Output of a DFT surrogate for materials that may not exist (not first-principles results).

Crystal; Space group; Case; Theory; E_f (close antisite pair) [eV]
Hf3Bi; Fmmm; hafnium–bismuth anti-site defect pair, charge: 0; ML-DFT (r2SCAN); 1.5
Tm3Sb5O12; I-43m; thulium–antimony anti-site defect pair, charge: 0; ML-DFT (r2SCAN); 2.4
SrAgBr3O9; P212121; Ag and Sr on each other's sites, charge: 0; ML-DFT (r2SCAN); 0.8
ordered Ga1.75Al0.25O3; P-1; aluminum–gallium anti-site defect pair, charge: 0; ML-DFT (r2SCAN); 0.0
YSc3C2Se2; P3m1; carbon–selenium anti-site defect pair, charge: 0; ML-DFT (r2SCAN); 2.2
NaZn(CO3)(OH); Pmn2_1; sodium–zinc anti-site defect pair, charge: 0; ML-DFT (r2SCAN); 1.2
Sr2MgZrS5; Cmc2_1; strontium–zirconium anti-site defect pair, charge: 0; ML-DFT (r2SCAN); 1.5
FeZnSeTe; R3m; iron–zinc anti-site defect pair, charge: 0; ML-DFT (r2SCAN); 0.4
NaTi2Bi2; C2/m; bismuth–titanium anti-site defect pair, charge: 0; ML-r²SCAN+rVV10; 2.8
Si5Co4Cu; P4/mmm; copper–cobalt anti-site defect pair, charge: 0; ML-DFT (r2SCAN); 0.1
CrCu7; Fm-3m; copper–chromium anti-site defect pair, charge: 0; ML-DFT (r2SCAN); -0.2
Sr7SnN6; Pbcn; Sr and Sn on each other's sites, charge: 0; ML-DFT (r2SCAN); 3.0
Al2VS4; C2/m; vanadium–sulfur anti-site defect pair, charge: 0; ML-DFT (r2SCAN); 6.5
NiCuZnSn; P1; zinc–tin anti-site defect pair, charge: 0; ML-DFT (r2SCAN); 0.2
Hf25Te52; P-3; hafnium–tellurium anti-site defect pair, charge: 0; ML-r²SCAN+rVV10; 4.2
RhPtZnAl; F-43m; zinc–platinum anti-site defect pair, charge: 0; ML-DFT (r2SCAN); 1.1
Ca4SnO5; P2_1/m; tin–calcium anti-site defect pair, charge: 0; ML-DFT (r2SCAN); 1.6
IrAu2Mg3; Cmmm; gold–iridium anti-site defect pair, charge: 0; ML-DFT (r2SCAN); 0.0
YRh; Pm-3m; yttrium–rhodium anti-site defect pair, charge: 0; ML-DFT (r2SCAN); 4.2
Li5AgP; P4/mmm; silver–lithium anti-site defect pair, charge: 0; ML-DFT (r2SCAN); 0.4
Zr3Ir2Au3; P1; zirconium–gold anti-site defect pair, charge: 0; ML-DFT (r2SCAN); 1.5
MnP-type PdSn; -; palladium–tin anti-site defect pair, charge: 0; ML-DFT (r2SCAN); 2.3
PbSn3O8; P-42_1m; lead–tin anti-site defect pair, charge: 0; ML-DFT (r2SCAN); 0.1
ScN; Fm-3m; scandium–nitrogen anti-site defect pair, charge: 0; ML-DFT (r2SCAN); 14.1
Cu5Sn2; Cmcm; copper–tin anti-site defect pair, charge: 0; ML-DFT (r2SCAN); 0.9
Cu2NiIrAl4; R-3m; Ir and Ni on each other's sites, charge: 0; ML-DFT (r2SCAN); 0.0
NiMn2O4; I41/amd; Mn and Ni on each other's sites, charge: 0; ML-r²SCAN+U; 0.7
InMo4S8; F-43m; indium–molybdenum anti-site defect pair, charge: 0; ML-DFT (r2SCAN); 3.4
Ba2CoWO6; P-1; Co and W on each other's sites, charge: 0; ML-r²SCAN+U; 3.1
LuGeZn; C2/c; germanium–zinc anti-site defect pair, charge: 0; ML-DFT (r2SCAN); 1.0
FrRu2O8; P2/m; Fr and Ru on each other's sites, charge: 0; ML-DFT (r2SCAN); 4.5
Ca2CuMg2P3; P63/mmc; Cu and Mg on each other's sites, charge: 0; ML-DFT (r2SCAN); 1.0